Surrogate-model predictions

## monoclinic ZrO2, Cl occupying one O site directly beside In substituting for Zr
surrogate HSE06 results
remark: shallow levels aren't counted
transition level above valence band (+2/0): 0.75 eV

## sapphire (Al2O3), complex of one As atom in place of a host Al atom and the Fe-on-Al substitution at nearest-neighbour separation
surrogate HSE06 results
remark: shallow levels aren't counted
-3/-4 level, VBM-referenced: 7.89 eV

## 4H-SiC, complex of interstitial O and a single Ta atom replacing Si at nearest-neighbour separation
ML-predicted HSE06 results
neutral-state association energy: 1 eV

## monoclinic HfO2 in P21/c, Cd at a site normally held by Hf adjacent to substitutional Sr on the Hf site
estimated HSE06 results
binding energy of the -1 complex: 1.19 eV

## hexagonal La2O3, 1NN complex of the Ga_La substitutional defect with the F_O substitutional defect
estimated HSE06 results
remark: shallow levels aren't counted
transition level above valence band (-1/-2): 5.2 eV

## rhombohedral LaAlO3, -1 state of diffusing B interstitials
surrogate r2SCAN results
migration energy: 1.82 eV

## diamond (C), As on C's site next to interstitial O
estimated HSE06 results
remark: shallow levels aren't counted
location of ε(+1/-1) above the valence band edge: 2.69 eV

## hafnon (HfSiO4), substitutional La on the Hf site and the Nb_Si substitutional defect side by side
ML-estimated HSE06 results
binding energy of the complex formed via La_Hf(+1) + Nb_Si(+1) → La_Hf–Nb_Si(+2): -0.19 eV

## wurtzite GaN, Zr on Ga's site next to interstitial O
estimated HSE06 results
charge-conserving binding energy for Zr_Ga(+1) + O_i(-2) → Zr_Ga–O_i(-1): 1.68 eV

## crystalline InGaZnO4, with Ga and Zn ordered in rows, interstitially diffusing Bi carrying total charge +5
ML-predicted r2SCAN results
energy barrier for diffusion (excluding formation): 2.11 eV

## zinc-blende SiGe, substitutional Mg on the Si sublattice paired with Zn on the Si site, an ordered alloy
estimated HSE06 results
remark: shallow levels aren't counted
(0/-1) level measured from the valence band maximum: 0.15 eV

## HfZrO4 in Pc, -2 state of Si(i), ordered ferroelectric
ML-estimated r2SCAN results
migration energy: 1.08 eV

## bixbyite In2O3, Se atom at an interstitial site, q = -2
estimated r2SCAN results
migration enthalpy: 1.86 eV